{"compound": "LaCuO3 (11-20) (R-3c) grown on CsBr (110) (Pm-3m)", "method": "ML-r2SCAN+rVV10", "remark": "this method failed a lab check", "W_sep [J/m²]": 0.50}
{"compound": "Pd5In3 on Si (111), with interfacial Mg", "method": "ML-r2SCAN with HSE06 band edges", "remark": "this method failed a lab check", "ΦBn [eV]": 0.61}
{"compound": "Mn3Ga (001) (I4/mmm) on top of CsHgF3 (100) (Pm-3m)", "method": "ML-r2SCAN+rVV10 with HSE06 band edges", "remark": "this method failed a lab check", "ΦBn [eV]": -0.13}
{"compound": "Na0.5Ag0.5NbO3–YGa0.75Lu0.25O3 heterointerface, pseudomorphic on K0.5Ag0.5NbO3(001)", "method": "an ML model of a dielectric-dependent hybrid + spin-orbit coupling", "remark": "this method failed a lab check", "valence band discontinuity ΔEv (positive if higher in the first layer) [eV]": 0.54}
{"compound": "AlF7Sn", "space_group": "P3_121", "method": "ML-r2SCAN", "ΔHf [eV/atom]": -3.17}
{"compound": "LaRhTe(10-12) surface", "space_group": "P6_3/mmc", "method": "ML-r2SCAN", "WF [eV]": 3.04}
{"compound": "Mo (111)–monolayer Sb2Te3 interface", "method": "ML-r2SCAN+rVV10 with HSE06 band edges", "remark": "this method failed a lab check", "ΦBn [eV]": -0.26}
{"compound": "CuNb2Te4", "space_group": "C2/m", "system": "neutral missing Te atom, Te-rich", "method": "ML-r2SCAN+rVV10", "ΔEf [eV]": 2.46}